ML estimates for materials that may not exist (not simulated directly).

In₀.₈₇₅Al₀.₁₂₅As₀.₁₈₇₅P₀.₈₁₂₅/ZnTe, coherently strained to (001)-oriented CdSe was studied in ML-HSE06+SOC (remark: this method failed a lab check), where its conduction band lineup (ZnTe measured from In₀.₈₇₅Al₀.₁₂₅As₀.₁₈₇₅P₀.₈₁₂₅) equals 1.0 eV. Al0.3125Ga0.6875N/In0.25Ga0.75N on GaN(0001) was studied in ML-HSE06+SOC (remark: this method failed a lab check), where its conduction band lineup (In₀.₂₅Ga₀.₇₅N measured from Al₀.₃₁₂₅Ga₀.₆₈₇₅N) equals -1.0 eV. Within ML-HSE06+SOC, Si₀.₃₁₂₅Ge₀.₆₈₇₅/In₀.₁₂₅Al₀.₈₇₅As, coherently strained to (001)-oriented InP (remark: this method failed a lab check) is found to have a conduction band lineup (In₀.₁₂₅Al₀.₈₇₅As measured from Si₀.₃₁₂₅Ge₀.₆₈₇₅) of 0.5 eV. Within ML-HSE06+SOC, Al0.375Ga0.625P/AlP on GaP(110) (remark: this method failed a lab check) is found to have a conduction band lineup (AlP measured from Al₀.₃₇₅Ga₀.₆₂₅P) of -0.4 eV.